ML-r2SCAN meta-GGA predicts that orthorhombic Ba$_{2}$O$_{2}$(SeO$_{3}$) (Cmcm) has an effective mass of electrons of 0.70 mₑ.
ML-r2SCAN meta-GGA predicts that monoclinic NaLa$_{5}$S$_{8}$ (C2/m) has an effective mass of electrons of 0.91 mₑ.
ML-r2SCAN+U predicts that Mg3Mn3(SbO4)4 (P21/c) has an effective mass of electrons of 0.37 mₑ.
ML-r2SCAN meta-GGA gives monoclinic CaTh(PO$_{4}$)$_{2}$ (C2) an effective mass of electrons of 24.0 mₑ.
ML-r2SCAN meta-GGA predicts that Ca2Ni7(PO4)6 (P1) has an effective mass of electrons of 33 mₑ.
ML-r2SCAN+rVV10 predicts that monoclinic TlSbBr$_{4}$ (C2/c) has an effective mass of electrons of 0.82 mₑ.
ML-r2SCAN meta-GGA gives rhombohedral Ba$_{16}$H$_{6}$Br$_{3}$N$_{6}$F$_{5}$ (R$\bar{3}$m) an effective mass of electrons of 1.08 mₑ.
ML-r2SCAN+U predicts that KNi2CoO4 (Cmmm) has an effective mass of electrons of 1.76 mₑ.
ML-r2SCAN meta-GGA predicts that monoclinic Rb$_{6}$ReTc$_{2}$H$_{27}$ (P2$_{1}$) has an effective mass of electrons of 9.6 mₑ.
ML-r2SCAN+rVV10 gives triclinic FrCsSeO$_{4}$ (P$\bar{1}$) an effective mass of electrons of 0.49 mₑ.
ML-r2SCAN+rVV10 gives rhombohedral Rb$_{8}$HF$_{3}$Cl$_{4}$ (R$\bar{3}$m) an effective mass of electrons of 0.67 mₑ.
ML-r2SCAN meta-GGA predicts that monoclinic Li$_{2}$Al$_{4}$Te$_{7}$ (C2) has an effective mass of electrons of 0.50 mₑ.